Surrogate-model predictions for known or invented materials.

Compound, Space group, System, Theory, Remark, Result
tetragonal Mg2AgGe (magnesium silver germanide), P4/nmm, -, ML-DFT (r2SCAN), -, ΔH_f -0.1 eV/atom
monoclinic Au3IrPt2 intermetallic, C2/m, -, ML-DFT (r2SCAN), -, bulk modulus 210 GPa
trigonal Tl2Al2Po3Se, P3_221, -, ML-r2SCAN+rVV10, -, electron effective mass 0.3 mₑ
tetragonal Bi3Ca2Sb4As, P-4m2, (101) surface plane, ML-DFT (r2SCAN), -, surface energy σ 0.3 J m-2
Fm-3m MgS(100) on P213 ZrOS(110), -, -, ML-r2SCAN+rVV10 with HSE06 band edges, -, VBO (MgS − ZrOS) 0.4 eV
Ba2Ge2SbP3, C2, -, ML-hybrid DFT (HSE06), -, ΔH_f -0.6 eV/atom
AlAs1−xPx (x = 0.375)/AlAs1−xSbx (x = 0.3125) heterostructure on In0.75Al0.25As(001), -, -, ML-HSE06 + SOC, this method failed a lab check, CBO (AlAs0.6875Sb0.3125 − AlAs0.625P0.375) 0.3 eV
VSc7Cl12, P-1, -, ML-DFT (r2SCAN), -, bulk modulus 25 GPa
glassy Si0.57La0.23B0.14Zr0.06OxNy (N/(N+O) = 0.4), -, -, ML-r2SCAN+rVV10, a learned potential made the glass, density 3.9 g/cc
tetragonal PbB2Se4, I422, "V_B, at the allowed chemical potentials that minimize its formation energy", ML-r2SCAN with HSE06 band edges, further charges may be stable, ΔH_f (E_F = E_VBM + E_g/2) 0.6 eV
cubic TaRhSrBaO6, F-43m, -, ML-DFT (r2SCAN), without LO-TO splitting, ω_max(Γ) 849 1/cm
Mn2Zn3Ir19, R-3m, (01-12) surface, ML-DFT-PBEsol, -, WF 5.2 eV